Surrogate-model predictions for known or invented materials (not calculations).

We ran ML-r²SCAN+U on monoclinic V6Cu2SnGe3F24 in C2 and found that its formation energy is -2.6 eV per atom. We ran ML-r²SCAN+rVV10 on monoclinic TiTaS4 in C2/m and found that its formation energy is -1.4 eV per atom. We ran ML-r²SCAN+rVV10 on orthorhombic H4Ge2C2OF2 in Imm2 and found that its formation energy is -0.9 eV per atom. We ran ML-r²SCAN on Li3Ir2Zn in Fddd and found that its formation energy is -0.2 eV per atom. When orthorhombic NdZrP3O11 in C222_1 is calculated with ML-r²SCAN+rVV10, the formation energy is -3.0 eV per atom. We ran ML-r²SCAN on orthorhombic Nb2Cr4Si5 in Ibam and found that its formation energy is -0.4 eV per atom. We ran ML-r²SCAN on orthorhombic Y4PdGe3 in Pmm2 and found that its formation energy is -1.0 eV per atom. When tetragonal Ir8Co3Ga in P4/mmm is calculated with ML-r²SCAN, the formation energy is 0.0 eV per atom. When monoclinic RbSb in P2_1/c is calculated with ML-r²SCAN, the formation energy is -0.6 eV per atom. We ran ML-r²SCAN on NaCu2Ag5Se2O in Pc and found that its formation energy is -0.3 eV per atom. When triclinic C16H16CdN6O8 in P-1 is calculated with ML-r²SCAN+U, the formation energy is -0.4 eV per atom. We ran ML-r²SCAN+rVV10 on monoclinic Bi4(As2S6)3 in P2_1/c and found that its formation energy is -0.2 eV per atom.